Provenance: each value below was estimated by a machine-learned model emulating the named method, and none was calculated or measured. Some random noise has been added.

Density functional theory with surrogate r2SCAN puts the interfacial dopant segregation energy for Pt2Si on Si(110) with a single S atom replacing Si at the interface (remark: an idealized interface) at -1.7 eV.
As for the YRh5/Si(110) interface with Sb occupying one Si site (remark: an idealized interface), the best-site segregation energy with surrogate r2SCAN comes out at -1.6 eV.
The surrogate r2SCAN data give the solute segregation energy (energy with the dopant at its preferred interface site less that with it in the semiconductor) for N on the Si sublattice at the interface of Y on Si(001) (remark: an idealized interface) as about -3.6 eV.
For a single S interstitial at the buried interface of YCu2-covered SiGe(001) (remark: an idealized interface), the segregation energy (dopant energy at the best interface site minus that inside the semiconductor) expected from surrogate r2SCAN is -5.4 eV.
When a single Li interstitial at the junction of VN (rock salt) and Si(110) (remark: an idealized interface) is treated with surrogate r2SCAN, the dopant segregation energy (positive if the dopant prefers the semiconductor interior to every interface site) is -0.9 eV.
In this work, the bulk-to-interface segregation energy for the Pt_i defect sitting between the Nb5Si3 film and the Ge(111) surface (remark: an idealized interface) at the surrogate r2SCAN level is -2.3 eV.
We consider the Ta_i defect at the interface that Si(001) forms with EuSi2 (ThSi2 type) (remark: an idealized interface), for which the surrogate r2SCAN dopant segregation energy (positive if the dopant prefers the semiconductor interior to every interface site) is -2.3 eV.
Modelling an interstitial Pd atom at the buried interface of Sc5Sn3-covered Si(001) (remark: an idealized interface) with surrogate r2SCAN, one finds that the interface segregation energy is -1.9 eV.
Surrogate r2SCAN | one B atom in place of a host Ge atom where Ca5Si3 meets Ge(111) (remark: an idealized interface) | interface segregation energy (lowest-energy interface site minus semiconductor bulk site) | 0.2 eV
With the surrogate r2SCAN functional, the segregation energy per dopant atom for the N interstitial at the plane of contact between Ba and Si(001) (remark: an idealized interface) works out to about -2.7 eV.
If you need the bulk-to-interface segregation energy for the N-on-Si substitution at the interface that Si(110) forms with Lu (remark: an idealized interface), surrogate r2SCAN gives -3.6 eV.
Evaluating the interfacial dopant segregation energy for Y2Au on Si(110) with substitutional Ge at the interface (remark: an idealized interface) with surrogate r2SCAN gives -0.1 eV.
Evaluating the interfacial segregation energy (energy at the preferred interface site, taking the semiconductor interior as zero) for one B atom in place of a host Si atom at the junction of CoAl and Si(001) (remark: an idealized interface) with surrogate r2SCAN gives about -0.5 eV.
The surrogate r2SCAN result for the interfacial dopant segregation energy of substitutional In on the Si site at the junction of Sc and Si(001) (remark: an idealized interface) is about -1.78 eV.
Note on the EuSi2 (ThSi2 type)/Ge(110) interface with a single Pt interstitial (remark: an idealized interface): best-site segregation energy (interface minus semiconductor interior) with surrogate r2SCAN is about -3.7 eV.
In the case of an interface between Lu and Si(001) containing the Ti_i defect (remark: an idealized interface), the segregation energy (best interface site versus semiconductor bulk, negative values favour pile-up) from surrogate r2SCAN is -2.7 eV.
Result for a substitutional Sn atom at the Si(111) face beneath a layer of Cd (remark: an idealized interface), surrogate r2SCAN level, segregation energy per dopant atom: -1.0 eV.
System: a single P atom replacing Si located at the Si(001)/Pb boundary (remark: an idealized interface); functional: surrogate r2SCAN; segregation energy: about -1.16 eV.
